All values below are estimates from a machine-learned model of what the named method would give, not calculations or measurements. Some random noise has been added.

Within ML-estimated HSE06, the neutral complex binding energy for a single B atom replacing Si and Hf occupying one Si site side by side in silicon comes to 0.9 eV.
With ML-estimated r2SCAN+rVV10, the relaxed adhesion energy (work per area to split the interface, minimized over which surface keeps the impurity) for CuAu(101) in contact with rutile-type SnO2(101) across an interface containing 11.0 atoms/nm² of Mn (remark: this method failed a lab check: a work of adhesion's change between two substrates) is 2.05 J/m².
At the ML-estimated r2SCAN+rVV10 level, the interfacial work of separation for the Ru(0001)/β-silicon nitride-type Si3N4(10-10) boundary decorated with O at 1/3 monolayer coverage (remark: this method failed its lab check) is about 1.7 J/m2.
The short answer is that the ML-estimated r2SCAN interfacial dopant segregation energy for the B_Ge substitutional defect at the interface of PdIn on Ge(001) (remark: an idealized interface) is about -0.4 eV.
The short answer is that the ML-estimated r2SCAN relaxed adhesion energy (work per area to split the interface, minimized over which surface keeps the impurity) for Co(0001) deposited over 3.9e14 S atoms per square centimetre on ZrO2(001) (tetragonal zirconia structure) (remark: not checked against measurements) is 0.0 J/m².
Applied to one Bi atom in place of a host Ge atom and Bi substituting for Ge in adjacent positions in the SiGe lattice, ML-estimated HSE06 gives the binding energy (separated minus paired, all defects neutral) as about 0.05 eV.
Question: For Cu(111) deposited over Cr at 0.39 monolayer coverage on X1 oxyorthosilicate-type La2SiO5(100) (remark: not checked against measurements), what is the relaxed separation work in ML-estimated r2SCAN? Answer: 1.16 J/m2.
[ML-estimated HSE06] The binding energy (energy released when two neutral defects form a neutral pair) for the Au interstitial directly beside a single Si atom replacing O in wurtzite BeO is 2.3 eV.
The ML-estimated r2SCAN prediction for the interface segregation energy (lowest-energy interface site minus semiconductor bulk site) of a single Pt interstitial in the interfacial region of Ga/Si(001) (remark: an idealized interface) is about -1.76 eV.
The binding energy (separated minus paired, all defects neutral) that ML-estimated HSE06 assigns to the nearest-neighbour configuration of the F-on-O substitution and Fe at a site normally held by Ti in anatase TiO2 is about 3.44 eV.
For Co(0001) on tetragonal zirconia-type HfO2(001) with N impurities at 3.9e14 cm⁻² where the two meet (remark: this method failed a lab check: a work of adhesion's change between two substrates), the ML-estimated r2SCAN+rVV10 work of separation is 1.1 J/m2.
Method: ML-estimated r2SCAN+rVV10; property: work of separation after relaxation; structure: V(110) on LaAlO3(11-20) (rhombohedral perovskite structure) with an amount of H equivalent to 0.92 ML trapped beneath the film (remark: this method failed a lab check: a work of adhesion's change between two substrates); value: 1.4 J/m².
The ML-estimated HSE06 functional places the neutral binding energy (referenced to the two isolated neutral defects, positive if pairing is favoured) for θ-Al2O3 containing a single H atom replacing O and the H_i defect as nearest neighbours at 1.70 eV.
[ML-estimated r2SCAN+rVV10] The relaxed separation work for Cu(111) deposited over 13.5 atoms of C per square nanometre on B-ended TaB2(0001) (aluminium diboride structure) (remark: this method has passed no lab check, and failed one on pairs that react) is 1.33 J/m2.
With exchange and correlation described by ML-estimated r2SCAN, the segregation energy per dopant atom for an interface between LaIr5 and Si(111) containing a single Sc interstitial (remark: an idealized interface) is about -2.3 eV.
